Approximate values from a learned model for known or invented materials:

Calculations on Mn<sub>2</sub>Pt<sub>5</sub>Mo (space group Pbam, orthorhombic) with ML-r2SCAN yield a magnetization of 0.83 T. With ML-r2SCAN+rVV10 and r2SCAN, we obtain for BaCaAuBi (space group F-43m, cubic) an IR intensity of the most intense mode of 798 km/mol. With ML-r2SCAN with HSE06 band edges, we obtain for interstitial Si in NaCaSiO3(OH) (space group P21) (in the growth that favours it most) (remark: further charges may be stable) an energy of formation for net charge -1 with the electron chemical potential at the VBM of 12.9 eV. Calculations on Al<sub>2</sub>Si<sub>2</sub>Ni<sub>3</sub>MoIr<sub>2</sub> (space group P4/mmm, tetragonal) with ML-r2SCAN yield an absorption cross section per unit volume of a small sphere in water from 700 to 1350 nm of 4.7 μm²/μm³.